According to ML-r2SCAN with HSE06 band edges, the point defect Sn_Bi in tetragonal Bi2ErO4Cl in P4/mmm (remark: further charges may be stable; 4f levels left out) has an acceptor ionization energy (−1/0) of 1.7 eV.

At the ML-HSE level, the point defect Rh_Sb in cubic Na3SbO3 in I-43m (remark: further charges may be stable) shows an acceptor ionization energy (−1/0) of 2.5 eV.

At the ML-HSE level, the point defect N_i in hexagonal GaCa3N3 in P6_3/m (remark: further charges may be stable) shows an acceptor ionization energy (−1/0) of 1.6 eV.

At the ML-r2SCAN with HSE06 band edges level, the point defect Pt_Nb in monoclinic NbDySr2O6 in P2_1/c (remark: further charges may be stable; 4f levels left out) shows an acceptor ionization energy (−1/0) of 1.6 eV.

According to ML-HSE, interstitial H in CuSCN in R3m (remark: further charges may be stable) has an acceptor ionization energy (−1/0) of 1.0 eV.

At the ML-DD-RSH-CAM level, Li on Zn's site in Zn2V2O7 in C2/m (remark: further charges may be stable) shows an acceptor ionization energy (−1/0) of 1.4 eV.

According to ML-HSE, W on S's site in Cu2WS4 in I-42m (remark: further charges may be stable) has an acceptor ionization energy (−1/0) of 1.8 eV.

At the ML-r2SCAN with HSE06 band edges level, the point defect Li_Sr in monoclinic Bi2Sr2O2Se3 in C2/m (remark: further charges may be stable) shows an acceptor ionization energy (−1/0) of 0.0 eV.

At the ML-r2SCAN with HSE06 band edges level, the point defect Sm_i in tetragonal NbSmO4 in I4_1/a (remark: further charges may be stable; 4f levels left out) shows an acceptor ionization energy (−1/0) of 4.8 eV.

At the ML-r2SCAN with HSE06 band edges level, the point defect Li_Zn in kesterite SnZnCu2S4 (remark: further charges may be stable) shows an acceptor ionization energy (−1/0) of 0.0 eV.

At the ML-DD-RSH-CAM level, the point defect Li_Sr in monoclinic SrSeO3 in P2_1/m (remark: further charges may be stable) shows an acceptor ionization energy (−1/0) of 1.6 eV.

According to ML-r2SCAN+rVV10 with HSE06 band edges, the point defect Ti_Si in orthorhombic SiS2 in Ibam (remark: further charges may be stable) has an acceptor ionization energy (−1/0) of 2.9 eV.

At the ML-r2SCAN+rVV10 with HSE06 band edges level, Zr on Ac's site in AcCl3 in P63/m (remark: further charges may be stable) shows an acceptor ionization energy (−1/0) of 5.1 eV.

At the ML-HSE level, N on S's site in AgInSeS in Cc (remark: further charges may be stable) shows an acceptor ionization energy (−1/0) of 0.5 eV.

At the ML-r2SCAN with HSE06 band edges level, the point defect N_O in rhombohedral PtMgSr3O6 in R-3c (remark: further charges may be stable) shows an acceptor ionization energy (−1/0) of 2.1 eV.

According to ML-r2SCAN with HSE06 band edges, the point defect Mg_In in monoclinic ordered In0.25Ga0.75N in Cm (remark: further charges may be stable) has an acceptor ionization energy (−1/0) of 0.2 eV.

According to ML-HSE, the point defect Mn_Mo in trigonal ordered MoSe0.5S1.5 in P3m1 (remark: further charges may be stable) has an acceptor ionization energy (−1/0) of 0.7 eV.

At the ML-HSE level, Li on Ca's site in CaSiO3 in P21/c (remark: further charges may be stable) shows an acceptor ionization energy (−1/0) of 1.0 eV.

According to ML-HSE, Al on Zn's site in Ca2ZnSbAs in P21/m (remark: further charges may be stable) has an acceptor ionization energy (−1/0) of 0.7 eV.

According to ML-r2SCAN+rVV10 with HSE06 band edges, Hg on Ag's site in In3Ag3Hg6Te8S4 in I-42m (remark: further charges may be stable) has an acceptor ionization energy (−1/0) of 0.7 eV.

At the ML-r2SCAN+rVV10 with HSE06 band edges level, the point defect Sb_Mo in hexagonal MoS2 in P6_3/mmc (remark: further charges may be stable) shows an acceptor ionization energy (−1/0) of 0.5 eV.

At the ML-r2SCAN with HSE06 band edges level, the point defect Mg_Al in rhombohedral Al10ZnO16 in R3m (remark: further charges may be stable) shows an acceptor ionization energy (−1/0) of 1.4 eV.

According to ML-HSE, the point defect C_As in orthorhombic InBa2AsTe2 in Pnma (remark: further charges may be stable) has an acceptor ionization energy (−1/0) of 0.6 eV.

According to ML-r2SCAN with HSE06 band edges, the point defect Rh_Be in tetragonal ordered BeTe0.5S0.5 in I-42d (remark: further charges may be stable) has an acceptor ionization energy (−1/0) of 1.8 eV.

According to ML-HSE, the point defect Sb_Se in monoclinic CdMg2Se3 in C2/c (remark: further charges may be stable) has an acceptor ionization energy (−1/0) of 0.7 eV.

At the ML-HSE level, the point defect V_Te in rhombohedral SnCs2Te3O12 in R-3m (remark: further charges may be stable) shows an acceptor ionization energy (−1/0) of 2.0 eV.

According to ML-HSE, the point defect Sc_Al in cubic Al2Ba3O5Te in P2_13 (remark: further charges may be stable) has an acceptor ionization energy (−1/0) of 3.3 eV.

At the ML-r2SCAN with HSE06 band edges level, the point defect Na_F in tetragonal NaBrF4 in I-4 (remark: further charges may be stable) shows an acceptor ionization energy (−1/0) of 3.8 eV.

According to ML-HSE, the point defect Ni_Ta in orthorhombic Pd3Ta2Se8 in Pbam (remark: further charges may be stable) has an acceptor ionization energy (−1/0) of 0.7 eV.

At the ML-r2SCAN+rVV10 with HSE06 band edges level, the point defect N_Te in tetragonal Al2CuSbTe2 in I-4m2 (remark: further charges may be stable) shows an acceptor ionization energy (−1/0) of 0.0 eV.

At the ML-HSE level, C on Sb's site in Sn2SiSb3 in C2/m (remark: further charges may be stable) shows an acceptor ionization energy (−1/0) of 0.0 eV.

At the ML-r2SCAN with HSE06 band edges level, the point defect Cr_Li in orthorhombic Pb3Li14Rb2O14 in Immm (remark: further charges may be stable) shows an acceptor ionization energy (−1/0) of 3.0 eV.